Estimates for ideal, clean interfaces

[estimated r2SCAN+rVV10] CrB-type nickel monoboride (111)/B1 holmium monosulfide (100) interface: work per unit area to separate the interface into two free surfaces = 1.92 J/m²
[estimated r2SCAN+rVV10] orthorhombic nickel monosilicide (001)/cubic tantalum nitride (100) interface: work per unit area to separate the interface into two free surfaces = 2.31 J/m²
[estimated r2SCAN+rVV10] tetragonal bismuth oxytelluride (101)/trigonal AgScSe2 (0001) interface: work per unit area to separate the interface into two free surfaces = 1.11 J/m²
[estimated r2SCAN+rVV10] hexagonal tantalum diboride (10-11)/CsCl-type TiRe (110) interface: work per unit area to separate the interface into two free surfaces = 5.06 J/m²
[estimated r2SCAN+rVV10] Tl(0001) on WO2(100) (tugarinovite structure) (remark: this method has passed no lab check, and failed one on pairs that react): reversible work per unit area to separate the interface into two free surfaces = 0.8 J/m²
[estimated r2SCAN+rVV10] hexagonal niobium gallium carbide (0001)/rhombohedral potassium bromate (11-20) interface (remark: this method failed a lab check: work of separation): work per unit area to separate the interface into two free surfaces = 7.14 J/m²
[estimated r2SCAN+rVV10] bct indium (110)/tetragonal cadmium diarsenide (110) interface (remark: this method failed a lab check: work of separation): work per unit area to separate the interface into two free surfaces = 0.94 J/m²
[estimated r2SCAN+rVV10] hexagonal scandium monotelluride (10-10)/orthorhombic Fe3Al2Si4 (001) interface: work per unit area to separate the interface into two free surfaces = 1.34 J/m²